# Properties predicted by machine learning

| crystal | symmetry | theory | C44 [GPa] |
|---|---|---|---|
| orthorhombic Y3Zn | Immm | ML-r²SCAN | 33.1 |
| I3AlN4 | P-43m | ML-r2SCAN+rVV10 and r2SCAN | 11.6 |
| tetragonal La2Sc9PtO2 | P4/mmm | ML-r²SCAN | 44.2 |
| hexagonal LaCu13Te2Pd14 | P-6 | ML-r²SCAN | 43.2 |
| hexagonal Hf6CrSn2 | P-62m | ML-r²SCAN | 81.9 |
| tetragonal Ba2YWO6 | P4_2/m | ML-r2SCAN+U | 53.8 |
| orthorhombic ScTa2Hf3 | Immm | ML-r²SCAN | 57.2 |
| Sr4HfN4 | P-1 | ML-r²SCAN | 35.9 |
| tetragonal FrNaF2 | P4/nmm | ML-r²SCAN | 12.4 |
| tetragonal Sc4NbGa3 | I4/mcm | ML-r²SCAN | 50.9 |
| MnNi4 | Immm | ML-r²SCAN | 125.1 |
| cubic NiV5S8 | F-43m | ML-r²SCAN | 45.8 |